{"compound": "CsKPdI4", "space_group": "P-1", "method": "ML-r2SCAN+rVV10", "estimated band gap [eV]": 1.3}
{"compound": "potassium lithium plutonium sulfide (K4LiPu3S12)", "space_group": "P2_1", "method": "ML-r²SCAN", "mean electron effective mass [m_e]": 12}
{"compound": "two-layer Nb2CuS4", "method": "ML-r2SCAN+rVV10", "remark": "this method failed a lab check", "work of separation [J/m²]": 0.40}
{"compound": "NaInS2(10-14) (R-3m) with a Pt3Si(10-1) (C2/m) overlayer", "method": "ML-r2SCAN+rVV10 with HSE06 band edges", "remark": "this method failed a lab check", "electron barrier [eV]": 0.8}
{"compound": "antifluorite Na2O", "system": "Na self-interstitial", "method": "ML-DD-RSH-CAM", "remark": "further charges may be stable", "transition level above valence band (+1/0) [eV]": 5.7}
{"compound": "Co-Nb-Al compound Co2NbAl", "space_group": "Cmcm", "system": "(1 0 0) face", "method": "ML-GGA-PBEsol", "surface energy [J/m2]": 2.6}
{"compound": "amorphous La40Hf30Ti30 oxide", "method": "ML-r2SCAN with HSE06's shift", "remark": "a learned potential made the glass; this method failed a lab check", "estimated Tauc gap [eV]": 4.6}
{"compound": "amorphous Si82Mo12Ti6 oxynitride with 11% N", "method": "ML-r²SCAN", "remark": "a learned potential made the glass", "formation energy [eV/atom]": -2.6}
{"compound": "amorphous SiO2-TiO2-Li2O (molar ratio 85.1:12.3:2.6)", "method": "ML-r2SCAN+rVV10", "remark": "a learned potential made the glass", "density [g/cm³]": 2.3}
{"compound": "Ba-Au-Al compound BaAuAl3", "space_group": "I4mm", "method": "ML-r²SCAN", "bulk modulus [GPa]": 64}
{"compound": "BAlN2(1 0 2) surface", "space_group": "I-42d", "method": "ML-r2SCAN+rVV10", "surface energy [J/m2]": 2.6}
{"compound": "amorphous Y69As23Ta8 oxide", "method": "an ML model of a learned potential", "density [g/cm³]": 5.1}
{"compound": "amorphous SiO2/HfO2 with an oxide layer of 50% Dy and 50% Ca", "method": "ML-r²SCAN", "remark": "a learned potential made the glass; this method failed a lab check; the HfO2 is largely crystalline", "threshold shift [V]": -0.67}
{"compound": "strontium zirconium oxide (Sr2ZrO4)", "space_group": "I4_1/acd", "method": "ML-HSE", "electronic permittivity": 3.6}
{"compound": "Pr3GdAl2O9", "space_group": "Cc", "system": "(111) surface", "method": "ML-r²SCAN", "remark": "4f levels left out", "ionization energy [eV]": 5.7}
{"compound": "Ra3P2Se4O4(0 0 1) surface", "space_group": "P-1", "method": "ML-r²SCAN", "ionization energy [eV]": 5.0}
{"compound": "Pr-Pt-Ta compound Pr3Pt8Ta3", "space_group": "C2/m", "method": "ML-r²SCAN", "bulk modulus [GPa]": 166}
{"compound": "La8Co4In", "space_group": "C2/m", "method": "ML-r²SCAN", "shear modulus [GPa]": 13}
{"compound": "bismuth fluoride (BiF)", "space_group": "P4/nmm", "system": "(1 0 1) face", "method": "ML-r2SCAN+rVV10", "work function [eV]": 4.1}
{"compound": "amorphous Cu41Zr31B22Mo6", "method": "ML-r²SCAN", "remark": "a learned potential made the glass", "formation energy [eV/atom]": -0.2}
{"compound": "gold aluminum telluride (AuAlTe2)", "space_group": "Ibam", "system": "H at an interstitial site", "method": "ML-DD-RSH-CAM", "remark": "further charges may be stable", "transition level above valence band (+1/0) [eV]": 1.1}
{"compound": "scandium gold silicide (ScAu6Si2)", "space_group": "P4/mmm", "system": "(1 0 2) face", "method": "ML-r²SCAN", "surface energy [J/m2]": 0.9}
{"compound": "AlGaN2(0001) with a ZrRu overlayer", "method": "ML-r2SCAN with HSE06 band edges", "remark": "this method failed a lab check", "electron barrier [eV]": 1.2}
{"compound": "Ru alloyed with La (T = 600 K)", "method": "ML-r²SCAN", "free energy of segregation to grain boundaries [eV]": -1.6}